Pb₀.₅Ba₀.₅SnO₃/PbSnO₃ interface, (001) orientation, at the in-plane lattice constant of SrTiO₃ by an ML model of a dielectric-dependent hybrid with spin–orbit coupling (remark: this method failed a lab check) → valence-band offset (first layer minus the second layer) -0.31 eV
β-Ga₂O₃/β-Ga₀.₇₅Al₁.₂₅O₃ interface, (001) orientation, at the in-plane lattice constant of β-AlGaO₃ by an ML model of a dielectric-dependent hybrid with spin–orbit coupling (remark: this method failed a lab check) → valence-band offset (first layer minus the second layer) 0.20 eV
β-Ga₁.₅In₀.₅O₃/β-In₀.₂₅Al₀.₇₅GaO₃ interface, (001) orientation, at the in-plane lattice constant of β-Ga₂O₃ by an ML model of a dielectric-dependent hybrid with spin–orbit coupling (remark: this method failed a lab check) → valence-band offset (first layer minus the second layer) 0.15 eV
PbZrO₃/SrHf₀.₂₅Zr₀.₇₅O₃ interface, (001) orientation, at the in-plane lattice constant of PbSnO₃ by an ML model of a dielectric-dependent hybrid with spin–orbit coupling (remark: this method failed a lab check) → valence-band offset (first layer minus the second layer) 1.31 eV
YInO₃/SrTi₀.₂₅Zr₀.₇₅O₃ interface, (001) orientation, at the in-plane lattice constant of Ba₀.₅Pb₀.₅SnO₃ by an ML model of a dielectric-dependent hybrid with spin–orbit coupling (remark: this method failed a lab check) → valence-band offset (first layer minus the second layer) 0.34 eV
Ag₀.₅Na₀.₅NbO₃/Bi₀.₅La₀.₅YO₃ interface, (001) orientation, at the in-plane lattice constant of K₀.₅Ag₀.₅TaO₃ by an ML model of a dielectric-dependent hybrid with spin–orbit coupling (remark: this method failed a lab check) → valence-band offset (first layer minus the second layer) -0.46 eV
LaGa₀.₂₅Al₀.₇₅O₃/CaZrO₃ interface, (001) orientation, at the in-plane lattice constant of Ba₀.₅Sr₀.₅TiO₃ by an ML model of a dielectric-dependent hybrid with spin–orbit coupling (remark: this method failed a lab check) → valence-band offset (first layer minus the second layer) 0.49 eV
β-AlGaO₃/β-Ga₁.₇₅In₀.₂₅O₃ interface, (001) orientation, at the in-plane lattice constant of β-AlGaO₃ by an ML model of a dielectric-dependent hybrid with spin–orbit coupling (remark: this method failed a lab check) → valence-band offset (first layer minus the second layer) -0.19 eV